Compound & Functional & Remark & Electron barrier [eV] \\
\hline
PdTe (101̄0)/ZnGa₂S₄ (100) interface & ML-r²SCAN+rVV10 with HSE06 band edges & this method failed a lab check & 1.7 \\